Surrogate-model predictions

| crystal | theory | remark | work of separation [J/m²] |
|---|---|---|---|
| P63/mmc WSe2(0001) on Pm-3m RbGeI3(110) | ML-r²SCAN+rVV10 | - | 0.16 |
| hexagonal Sr(10-10) on orthorhombic Y₃TaO₇(110) | ML-r²SCAN+rVV10 | this method failed a lab check: work of separation | 1.01 |
| Heusler Co₂MnSn(111) on cubic YMg(110) | ML-r²SCAN+rVV10 | - | 3.48 |
| fcc Pd(111) on tetragonal GeO₂(110) | ML-r²SCAN+rVV10 | this method failed a lab check: work of separation | 1.16 |
| orthorhombic BaPd(010) on anti-ThCr2Si2-type Gd₂BiO₂(101) | ML-r²SCAN+rVV10 | - | 1.04 |
| rock-salt TbN(100) on cubic PbSe(100) | ML-r²SCAN+rVV10 | - | 0.66 |
| hexagonal CdSe(11-20) on orthorhombic YF₃(101) | ML-r²SCAN+rVV10 | - | 0.37 |
| fcc Cu(100) on pyrochlore Lu₂Sn₂O₇(110) | ML-r²SCAN+rVV10 | this method failed a lab check: work of separation | 1.15 |
| rhombohedral RbSmSe₂(10-14) on cubic SnTe(100) | ML-r²SCAN+rVV10 | - | 0.59 |
| cubic V₃Sn(100) on orthorhombic PtSi(100) | ML-r²SCAN+rVV10 | - | 3.44 |
| fcc Th(111) on fcc Al(111) | ML-r²SCAN+rVV10 | - | 2.41 |
| hexagonal BN(0001) on orthorhombic Ca₂Si(100) | ML-r²SCAN+rVV10 | - | 0.33 |
| cubic ZrB₁₂(110) on rhombohedral NdAlO₃(11-20) | ML-r²SCAN+rVV10 | this method failed a lab check: work of separation | 2.35 |
| hexagonal NbN(10-10) on cubic InAs(100) | ML-r²SCAN+rVV10 | this method failed a lab check: work of separation | 0.54 |
| tetragonal Nb₅Se₄(110) on orthorhombic SrGa₂Te₄(010) | ML-r²SCAN+rVV10 | this method failed a lab check: work of separation | 0.36 |
| cubic ScAl₃(111) on rhombohedral B(10-11) | ML-r²SCAN+rVV10 | this method failed a lab check: work of separation | 3.13 |
| bcc Na(110) on cubic Rb₂Te(111) | ML-r²SCAN+rVV10 | this method failed a lab check: work of separation | 0.17 |
| orthorhombic V₃B₄(001) on hexagonal LiO(0001) | ML-r²SCAN+rVV10 | this method failed a lab check: work of separation | 4.42 |
| hexagonal PtSb(10-11) on AuCu3-type TmIn₃(100) | ML-r²SCAN+rVV10 | - | 2.47 |
| cubic ScPt(110) on hexagonal Ti₂InN(0001) | ML-r²SCAN+rVV10 | - | 3.63 |
| TiAl(101)–Mg-terminated cubic perovskite-structured KMgF₃(001) interface | ML-r²SCAN+rVV10 | this method failed a lab check: a work of adhesion's change between two substrates | 0.72 |
| monoclinic Pt₃Si(110) on cubic InSb(100) | ML-r²SCAN+rVV10 | this method failed a lab check: work of separation | 1.81 |
| cubic CsPbBr₃(110) on tetragonal Na₂HgO₂(001) | ML-r²SCAN+rVV10 | - | 0.2 |
| bcc W(110) on monoclinic CuAl(11-2) | ML-r²SCAN+rVV10 | - | 4.25 |
| scheelite CaWO₄(001) on CdSb-type ZnAs(100) | ML-r²SCAN+rVV10 | - | 0.46 |
| Cmcm HfGe2(001) on I4/mmm In(001) | ML-r²SCAN+rVV10 | - | 1.31 |
| hexagonal Ru₇B₃(0001) on wurtz-stannite Cu₂HgSiS₄(010) | ML-r²SCAN+rVV10 | this method failed a lab check: work of separation | 2.19 |
| hexagonal Nb₂GaC(10-10) on cubic VN(100) | ML-r²SCAN+rVV10 | - | 1.87 |
| hexagonal VB₂(10-11) on cubic In₂O₃(110) | ML-r²SCAN+rVV10 | this method failed a lab check: work of separation | 1.81 |
| hexagonal Ta₂GaC(0001) on tetragonal TiSb₂(112) | ML-r²SCAN+rVV10 | - | 3.67 |
| orthorhombic Hf₃AlN(010) on orthorhombic YF₃(010) | ML-r²SCAN+rVV10 | this method failed a lab check: work of separation | 1.05 |
| cubic ZrRh₃(110) on fcc Au(110) | ML-r²SCAN+rVV10 | - | 4.24 |